| formula | symmetry | functional | modulus of rigidity (G) [GPa] |
|---|---|---|---|
| Na2Nb4O11 | #15 | ML-r2SCAN | 51 |
| Li2MgSi | #215 | ML-r2SCAN | 41.5 |